Estimates for ideal, clean interfaces

Crystal & Functional & Work of separation W_sep [J m⁻²] \\
\hline
Nb₃B₂(111) (P4/mbm)/YGe(001) (Cmcm) & ML-r²SCAN+rVV10 & 2.83 \\